Output of a DFT surrogate for materials that may not exist (not calculations)

Compound	Method	Remark	Vt shift [V]
amorphous SiO2/HfO2 with an oxide layer of 50% La and 50% Zr	ML-r2SCAN	a learned potential made the glass; this method failed a lab check; the HfO2 is largely crystalline	-0.400
amorphous SiO2/HfO2 with an oxide layer of 75% Sc and 25% Sr	ML-r2SCAN	a learned potential made the glass; this method failed a lab check; the HfO2 is largely crystalline	-0.453